Approximate values from a learned model for materials that may not exist (not first-principles results):

[ML-r²SCAN+rVV10 with HSE06 band edges] HfP2S6 [Fdd2, #43], substitutional N on the S site (N_S) (remark: further charges may be stable): (0/-1) defect level above the top of the valence band = 0.93 eV
[ML-HSE] Cu2SiTe3 [Cc, #9], interstitial Si (Si_i) (remark: further charges may be stable): (0/-1) defect level above the top of the valence band = 0.61 eV
[ML-HSE] Ba2Al2IClO12 [P312, #149], substitutional N on the O site (N_O) (remark: further charges may be stable): (0/-1) defect level above the top of the valence band = 2.79 eV
[ML-HSE] GeSe2 [I-42d], As on Ge's site (remark: further charges may be stable): (0/-1) defect level above the top of the valence band = 1.29 eV
[ML-r²SCAN+rVV10 with HSE06 band edges] InSe [R3m], N on Se's site (remark: further charges may be stable): (0/-1) defect level above the top of the valence band = 0.26 eV
[ML-r²SCAN with HSE06 band edges] Ge3SiO8 [P3221, #154], substitutional Al on the Ge site (Al_Ge) (remark: further charges may be stable): (0/-1) defect level above the top of the valence band = 2.22 eV
[ML-DD-RSH-CAM] HgCd3Te4 [I-42m], Li on Hg's site (remark: further charges may be stable): (0/-1) defect level above the top of the valence band = 0.01 eV
[ML-r²SCAN+rVV10 with HSE06 band edges] SiSeS [C2/m, #12], substitutional Ga on the Si site (Ga_Si) (remark: further charges may be stable): (0/-1) defect level above the top of the valence band = 0.97 eV
[ML-HSE] InSb [P63mc, #186], substitutional Mg on the In site (Mg_In) (remark: further charges may be stable): (0/-1) defect level above the top of the valence band = 0.04 eV
[ML-HSE] AlFe2Au3N6 [R3], N on Au's site (remark: further charges may be stable): (0/-1) defect level above the top of the valence band = 1.31 eV
[ML-HSE] MgAl12Cd3As12S4 [R3m, #160], As-on-S antisite (As_S) (remark: further charges may be stable): (0/-1) defect level above the top of the valence band = 0.48 eV
[ML-r²SCAN+rVV10 with HSE06 band edges] Ga2TeS2 [I41md, #109], substitutional Mn on the Ga site (Mn_Ga) (remark: further charges may be stable): (0/-1) defect level above the top of the valence band = 0.88 eV
[ML-r²SCAN with HSE06 band edges] Ga5C3N [P63mc], C on N's site (remark: further charges may be stable): (0/-1) defect level above the top of the valence band = 0.05 eV
[ML-r²SCAN with HSE06 band edges] SrCu6Ge2S8 [Pbcm, #57], Cu monovacancy (V_Cu) (remark: further charges may be stable): (0/-1) defect level above the top of the valence band = 0.06 eV
[ML-HSE] GaAlF6 [R-3], Te on Al's site (remark: further charges may be stable): (0/-1) defect level above the top of the valence band = 6.74 eV
[ML-DD-RSH-CAM] LiNdO2 [P21/c], Al on Li's site (remark: further charges may be stable; 4f levels left out): (0/-1) defect level above the top of the valence band = 5.68 eV